Surrogate-model predictions for materials that may not exist

Compound  Theory  Remark  Estimated E_Tauc [eV]
amorphous Zr37Ni29Ta18Ti16 oxide  ML-r2SCAN with HSE06's shift  a learned potential made the glass; this method failed a lab check  4.35
a-Te0.82Sc0.18Ox  ML-r2SCAN with HSE06's shift  a learned potential made the glass; this method failed a lab check  3.65
amorphous phosphorus oxynitride (PO1.303N0.798)  ML-r2SCAN with HSE06's shift  a learned potential made the glass; this method failed a lab check  5.62
a-Te0.41Ag0.32S0.22As0.05  ML-r2SCAN with HSE06's shift  a learned potential made the glass; this method failed a lab check  0.51
amorphous Al62La26Sr12 oxide  ML-r2SCAN with HSE06's shift  a learned potential made the glass; this method failed a lab check  5.83
amorphous aluminum hafnium yttrium tantalum oxynitride (Al0.43Hf0.3Y0.18Ta0.09O0.505N0.824)  ML-r2SCAN with HSE06's shift  a learned potential made the glass; this method failed a lab check  3.42
a-Si0.79Mg0.21Ox  ML-r2SCAN with HSE06's shift  a learned potential made the glass; this method failed a lab check  6.61
a-TiGeOx (Ti:Ge = 86:14)  ML-r2SCAN with HSE06's shift  a learned potential made the glass; this method failed a lab check  4.06